Estimates, from a fitted model

For each compound: ML-estimated Young's modulus [GPa]; ML-estimated highest phonon frequency [meV]
SnCr$_{3}$ | 172, 32.9
Hf$_{2}$MgO$_{5}$ | 217, 94.1
Ti2V3Si4As | 279, 59.7
Tb$_{1.88}$La$_{0.12}$Ni$_{0.9}$Si$_{2.94}$ | 163, 49.0
Ti$_{2}$AlC$_{0.31}$N$_{0.69}$ | 290, 78.7
NiNb$_{2}$ | 198, 39.1
HfSb$_{2}$O$_{7}$ | 250, 110
Ti$_{0.98}$Ga$_{0.02}$ | 121, 28.5
Zr$_{0.051}$Ti$_{0.119}$Ta$_{0.79}$Cr$_{0.04}$C (Fm-3m, No. 225) | 497, 90.0
Na$_{2}$N$_{5}$ | 31.4, 269
FeSeF | 68, 48.3
AuAl | 118, 36.6
Zr$_{4.75}$Ta$_{0.25}$Si$_{3}$ (P6$_{3}$/mcm, No. 193) | 219, 48.4
Ba$_{0.92}$Pt$_{4}$Sb$_{2.09}$Sn$_{9.91}$ | 88, 22.3
Cr$_{0.95}$Mn$_{0.05}$C$_{0.97}$ | 380, 88.5
Ti$_{0.7}$C$_{0.3}$ | 214, 84.4
CrHf$_{4}$Se$_{4}$ (I4/m, No. 87) | 126, 31.2
C$_{2}$H$_{6}$Mg | 33.0, 394
TbKSO | 94, 52.9
Pd$_{0.44}$Ni$_{0.56}$ | 176, 32.7
MoZrHfC$_{3}$ | 430, 84.9
Er0.8Nd0.2Al7Fe5 | 198, 51.8
Zr$_{0.13}$Nb$_{0.87}$B$_{2}$ | 531, 102
Nb$_{4}$GeN$_{4}$F | 296, 86.4
B2 In2 Tm1 | 127, 83.2
Fe$_{0.054}$Ti$_{0.306}$Ta$_{0.43}$V$_{0.21}$C | 472, 91.0
OsFeBa$_{2}$O$_{6}$ | 178, 89.6
Nb8.8Co4.2 | 181, 37.2
BaCuSb | 76, 20.6
Ti$_{0.65}$Ta$_{0.11}$V$_{0.216}$Nb$_{0.024}$C | 467, 90.2
LaMn | 44.7, 20.7
Pd$_{3}$Ni$_{4}$ | 177, 33.1